Predictions of a model fitted to DFT for real and hypothetical materials (not calculations)

ML-r2SCAN run on orthorhombic TiHfKN3 (Cmcm, No. 63) finished: electron effective mass m* = 0.5 m0
ML-r2SCAN run on CaGaF5 (P212121) finished: electron effective mass m* = 0.6 m0
ML-r²SCAN+rVV10 run on tetragonal CsI2F (P4/mmm, No. 123) finished: electron effective mass m* = 0.5 m0
ML-r²SCAN+rVV10 run on CuAsO4 (Cm) finished: electron effective mass m* = 2.7 m0
ML-r²SCAN+rVV10 run on tetragonal Cs2SI2Br4 (P4_2/m, No. 84) finished: electron effective mass m* = 0.5 m0
ML-r²SCAN+rVV10 run on triclinic Ge8H8ClPO6 (P-1, No. 2) finished: electron effective mass m* = 1.8 m0
ML-r²SCAN+U run on rhombohedral MoInBa2O6 (R-3m, No. 166) finished: electron effective mass m* = 4 m0
ML-r²SCAN+rVV10 run on orthorhombic In2BaTe4 (Cmcm, No. 63) finished: electron effective mass m* = 0.23 m0
ML-r²SCAN+rVV10 run on Tl2PbCeS4 (P2/m) finished: electron effective mass m* = 18 m0
ML-r²SCAN+rVV10 run on trigonal Cd5Mg4Rb2Cl20 (P31c, No. 159) finished: electron effective mass m* = 0.5 m0
ML-r²SCAN+rVV10 run on NaScF4 (C2/c) finished: electron effective mass m* = 9 m0
ML-r²SCAN+rVV10 run on monoclinic GeH3Br (P2_1/c, No. 14) finished: electron effective mass m* = 0.8 m0
ML-r²SCAN+rVV10 run on Cs2TeCl6 (Fm-3m) finished: electron effective mass m* = 0.7 m0
ML-r²SCAN+rVV10 run on rhombohedral Al3In2LiS8 (R3m, No. 160) finished: electron effective mass m* = 0.3 m0
ML-r²SCAN+rVV10 run on rhombohedral DyCsS2 (R-3m, No. 166) finished: electron effective mass m* = 0.5 m0
ML-r2SCAN run on monoclinic Ba5Ta2O11 (C2/c, No. 15) finished: electron effective mass m* = 1.5 m0